Machine-learning estimates, not calculations

BaMg2Sb2(0001) deposited on Sc2S3(001) by ML-r2SCAN+rVV10 -> work of separation 0.7 J/m²
ZrN(100) deposited on Cu2HgSiSe4(010) by ML-r2SCAN+rVV10 (remark: this method failed a lab check: work of separation) -> work of separation 1.2 J/m²
Y5Ge3(0001) deposited on Ta2Si(112) by ML-r2SCAN+rVV10 -> work of separation 2.9 J/m²
WN(10-12) deposited on NbIr3(100) by ML-r2SCAN+rVV10 -> work of separation 6.4 J/m²
ZnSiN2(010) deposited on K2S3(010) by ML-r2SCAN+rVV10 -> work of separation 0.9 J/m²
Fm-3m Co2FeAl(100) on Cmcm TiSi2(010) by ML-r2SCAN+rVV10 -> work of separation 4.6 J/m²
Nb5Te4(100) deposited on Cu3Au(110) by ML-r2SCAN+rVV10 -> work of separation 1 J/m²
Pd(111) deposited on A15 W(100) by ML-r2SCAN+rVV10 -> work of separation 5.4 J/m²
K(100) deposited on YGe3(010) by ML-r2SCAN+rVV10 -> work of separation 1.3 J/m²
Cu3TaS4(110) deposited on AlInP2(001) [zincblende (100)] by ML-r2SCAN+rVV10 -> work of separation 0.9 J/m²
LaRhO3(110) deposited on RuAl2(101) by ML-r2SCAN+rVV10 -> work of separation 2.7 J/m²
InGaO3(0001) deposited on K3P(0001) by ML-r2SCAN+rVV10 -> work of separation 1 J/m²
Fe3Al(100) deposited on PtGe(001) by ML-r2SCAN+rVV10 -> work of separation 3.4 J/m²
Li2Te(111) deposited on KNdTe2(10-11) by ML-r2SCAN+rVV10 -> work of separation 0.3 J/m²
ZrSi(001) deposited on cubic CdS(110) by ML-r2SCAN+rVV10 (remark: this method failed a lab check: work of separation) -> work of separation 1.4 J/m²
P63/mmc Be(10-11) on Fd-3m LaMg2(111) by ML-r2SCAN+rVV10 -> work of separation 2.3 J/m²
HfW2(100) deposited on TiH2(101) by ML-r2SCAN+rVV10 -> work of separation 3.3 J/m²
R-3c Ni3C(10-14) on Pm-3m YPt3(110) by ML-r2SCAN+rVV10 -> work of separation 4 J/m²
Y2C(10-14) deposited on HgPo(110) by ML-r2SCAN+rVV10 -> work of separation 2.4 J/m²
Ti5Te4(110) deposited on TiW(100) [bcc (100)] by ML-r2SCAN+rVV10 -> work of separation 1.9 J/m²
Pnma Ca2Ge(100) on R-3c Ga2O3(0001) by ML-r2SCAN+rVV10 -> work of separation 2.5 J/m²
Fm-3m Al(110) on P63/mmc Li3As(10-10) by ML-r2SCAN+rVV10 (remark: this method failed a lab check: work of separation) -> work of separation 0.8 J/m²
Al(001) on N-ended Ta2N(0001) (ε-Fe2N structure) by ML-r2SCAN+rVV10 (remark: this method has passed no lab check, and failed one on pairs that react) -> work of separation 2.3 J/m²
YIr2(100) deposited on cubic CdS(100) by ML-r2SCAN+rVV10 (remark: this method failed a lab check: work of separation) -> work of separation 2.2 J/m²